Machine-learning estimates, not calculations

At the ML-estimated r2SCAN+rVV10 level, the HoHg(111) (Pm-3m)/YNiSb(110) (F-43m) interface (remark: this method failed a lab check: work of separation) shows a work of separation of 2.2 J/m².